Rough figures, taken from calculations and perturbed at random.

[approximate HSE06 hybrid DFT] The three-dimensional migration energy for migration of the Ge interstitial in bixbyite Sc2O3 (charge state +4) is about 2.01 eV.
For migration of the Mo interstitial in InP (charge state +1, unpaired electrons: 5) (remark: The test that the top is a first-order saddle didn't settle), we find the approximate r2SCAN meta-GGA three-dimensional migration energy to be 1.19 eV.
The value we adopt for the approximate HSE06 hybrid DFT three-dimensional migration energy of Ca migration by the interstitial mechanism in BAs (F-43m, zinc-blende, charge +2) is 1.9 eV.
Note that the approximate HSE06 hybrid DFT migration energy barrier Em parallel to the (0 0 1) plane for migration of the Ge interstitial in hexagonal La2O3 (charge state +4) (remark: The lowest form's or the saddle's largest moves, in the smaller cell and then in HSE06, add up to over 0.8 Å, so HSE06's value is less sure) is about 1.90 eV.
Checked the approximate r2SCAN meta-GGA migration energy barrier Em parallel to the (0 0 1) plane for Li migration by the interstitial mechanism in MoS2 (P63/mmc, bulk 2H, charge +1) and got about 0.10 eV.
Property: migration barrier along [1 -1 -1]; system: Hf-vacancy-assisted migration of Hf-site Si in monoclinic HfO2 (charge state -4); approximate r2SCAN meta-GGA value: about 4.9 eV.
The value we adopt for the approximate HSE06 hybrid DFT migration energy barrier Em parallel to the (0 0 1) plane of H migration by the interstitial mechanism in SiC (P63mc, 4H, charge -1) is 2.60 eV.
Within the approximate r2SCAN meta-GGA approximation, the migration energy barrier Em parallel to the (0 0 1) plane for migration of the Ar interstitial in bulk 2H-WS2 (charge state 0) (remark: r2SCAN's barrier changed by -0.38 eV from the smaller supercell to the larger, so it may not be converged in the cell's size) takes the value 1.41 eV.
Density functional theory with approximate r2SCAN meta-GGA puts the three-dimensional migration energy for migration of the Sb interstitial in zinc-blende BAs (charge state +1) at 3.43 eV.
The approximate HSE06 hybrid DFT value of the migration barrier along [1 0 0] for migration of the Ga interstitial in ordered ferroelectric HfZrO4 (charge state +3) is about 1.91 eV.
For migration of the La interstitial in ordered crystalline InGaZnO4 (charge state +3) (remark: In r2SCAN another form that isn't compact lies up to 0.5 eV below the one that the barrier counts from), the migration barrier along [0 1 0] expected from approximate HSE06 hybrid DFT is about 2.68 eV.
Our approximate HSE06 hybrid DFT estimate of the three-dimensional migration energy for migration of the Fe interstitial in zinc-blende BAs (charge state 0, unpaired electrons: 2) is about 2.0 eV.
Based on approximate HSE06 hybrid DFT, the three-dimensional migration energy for migration of the vanadium interstitial in diamond-cubic C (charge state 0, unpaired electrons: 1) is estimated at 1.6 eV.
